# Approximate values from a learned model for possibly hypothetical materials

With ML-RPBE, we obtain for the (001) surface plane of ordered NiSn0.75Si0.25 (P21/m, No. 11) a RPBE adsorption energy of H of -0.03 eV.
Calculations on the (001) surface plane of Tc2Be (I4/mmm, No. 139) with ML-r2SCAN yield a r²SCAN adsorption energy of H of -0.69 eV.
With ML-RPBE, we obtain for the (111) surface plane of Cu4NiAl3Ca8 (P-4, No. 81) a ΔE_CO* (RPBE) of -1.49 eV.
Calculations on the (20-3) surface plane of Ba8PdP2 (C2/m, No. 12) with ML-RPBE yield a RPBE adsorption energy of H of -0.59 eV.
Calculations on the (110) surface plane of Na2LiAc3O6 (P-43m, No. 215) with an ML model of the study of adsorption in HSE06+D4 (starting from r²SCAN's structures) yield an energy of adsorption of hydrogen from D4-corrected HSE06 of -0.05 eV.
With ML-r2SCAN, we obtain for the (31-3) surface of Zr4MoRu3 (Cm) a r²SCAN adsorption energy of F of -2.53 eV.
With ML-BEEF-vdW, on RPBE's structures, we obtain for the (0001) surface plane of La3MoAs5 (P63/m, No. 176) a ΔE_ads of H* (DFT, BEEF-vdW) of -0.25 eV.
With an ML model of the study of adsorption in HSE06 (starting from r²SCAN's structures), we obtain for the (001) surface plane of SrNiSi2O6 (C2/c, No. 15) an OH adsorption energy (HSE06) of 1.47 eV.